Learned estimates of DFT results for possibly hypothetical materials (not simulated directly).

We ran ML-r2SCAN and HSE06 on Cs3Na4SbRuO10 (space group Imm2) and found that its electronic dielectric constant is 3.3.
We ran ML-DFT-r2SCAN on TaAg3Po4 (space group P-43m) and found that its ion-clamped dielectric constant (r²SCAN) is 7.9.
We ran ML-r2SCAN+rVV10 and HSE06 on monoclinic C5H4SeN2O5 (space group P21) and found that its electronic dielectric constant is 3.1.
We ran ML-DFT-HSE06 on HgCuGeF6 (space group P-31c) and found that its electronic dielectric constant is 2.5.
When orthorhombic Na4Ti5Ag6O15 (space group Cmcm) is calculated with ML-PBEsol+U, the electronic dielectric constant is 5.5.
When triclinic Hg2GeTe3 (space group P-1) is calculated with ML-DFT-r2SCAN, the ion-clamped dielectric constant (r²SCAN) is 13.
When perovskite thallium nickelate is calculated with ML-DFT-HSE06, the electronic dielectric constant is 10.
We ran ML-DFT-HSE06 on triclinic LiBaBS3 (space group P-1) and found that its electronic dielectric constant is 4.1.
When pyrochlore ytterbium titanate is calculated with ML-DFT-r2SCAN, the ion-clamped dielectric constant (r²SCAN) is 5.5.
We ran ML-DFT-r2SCAN on orthorhombic Sr2GePtO6 (space group Pnma) and found that its ion-clamped dielectric constant (r²SCAN) is 5.7.
We ran ML-DFT-HSE06 on monoclinic Sr2HfMoO6 (space group P21/c) and found that its electronic dielectric constant is 4.7.
When Sr4SbAs7W8O48 (space group Pca21) is calculated with ML-DFT-r2SCAN, the electronic dielectric constant is 3.5.
When orthorhombic BaLa2In2S7 (space group Pbam) is calculated with ML-DFT-HSE06, the electronic dielectric constant is 6.4.
We ran ML-DFT-r2SCAN on monoclinic Li3La2YMg3W3N12 (space group C2) and found that its electronic dielectric constant is 5.8.
When rhombohedral NaZnSnPS (space group R3m) is calculated with ML-r2SCAN and r2SCAN+rVV10, the electronic dielectric constant is 8.
When triclinic ZnSnF6 (zinc hexafluorostannate) (space group P-1) is calculated with ML-r2SCAN and HSE06, the electronic dielectric constant is 2.2.
When monoclinic Sb2Te7Mo7Se10 (space group Cc) is calculated with ML-r2SCAN and r2SCAN+rVV10, the electronic dielectric constant is 15.
We ran ML-DFT-HSE06 on triclinic Li4ZrW2O10 (space group P1) and found that its electronic dielectric constant is 4.0.
When tetragonal ZrWO5 (space group P4/nmm) is calculated with ML-DFT-r2SCAN, the electronic dielectric constant is 3.8.
We ran ML-DFT-r2SCAN on BiIn2O3F3 (space group P2/c) and found that its ion-clamped dielectric constant (r²SCAN) is 3.8.
We ran ML-r2SCAN+U and HSE06 on cubic Ba2GaTaO6 (space group Fm-3m) and found that its electronic dielectric constant is 4.3.
When tetragonal ZrTiZnNiN4 (space group I-42m) is calculated with ML-DFT-r2SCAN, the electronic dielectric constant is 10.
When rhombohedral Sm4Ti3O12 (space group R-3) is calculated with ML-DFT-HSE06, the electronic dielectric constant is 5.0.
When Ni3PdO8 (space group R-3m) is calculated with ML-DFT-HSE06, the electronic dielectric constant is 8.